Surrogate-model predictions

Formula, Method, Remark, Work of separation [J m-2]
Nb₆C₅ (111̄) [C2/m] deposited on CuMnAs (100) [P4/nmm], estimated r²SCAN+rVV10, -, 2.76
Pm-3m ZrRh3(100) on Pm-3m ScPt3(100), estimated r²SCAN+rVV10, -, 5.6
R-3m GaGeTe(0001) on I4/mcm AgAuF4(112), estimated r²SCAN+rVV10, -, 0.37
Rh (111) [Fm3̄m] deposited on MoS₂ (0001) [P6₃/mmc], estimated r²SCAN+rVV10, this method failed a lab check: work of separation, 1.67
YH₂ (111) [Fm3̄m] deposited on HoTe (100) [Fm3̄m], estimated r²SCAN+rVV10, -, 1
Pmmn RuB2(001) on P4/nmm InBi(102), estimated r²SCAN+rVV10, -, 2.3
YSi (010) [Cmcm] deposited on PtSb (101̄0) [P6₃/mmc], estimated r²SCAN+rVV10, -, 2.08
TaTe₄ (100) [P4/mcc] deposited on Ti₃AlC (100) [Pm3̄m], estimated r²SCAN+rVV10, -, 1.52
Ni (001) on NaF (110), estimated r²SCAN+rVV10, this method failed a lab check: a work of adhesion's change between two substrates, 0.68
R-3m Sr3P2O8(0001) on P-3m1 MgO2H2(0001), estimated r²SCAN+rVV10, -, 1.02
Ta₂N (0001) [P3̄1m] deposited on W (110) [Im3̄m], estimated r²SCAN+rVV10, -, 6.66
Ta₅Si₃ (110) [I4/mcm] deposited on SiO₂ (011̄1) [P3₂21], estimated r²SCAN+rVV10, this method failed a lab check: work of separation, 2.58